Calculated results with some random noise added

Q: What does approximate HSE06 give for La on the Hf site paired with Sr in place of one Hf atom in monoclinic HfO2?
A: The binding energy when E_F lies at the conduction band's bottom is -0.4 eV.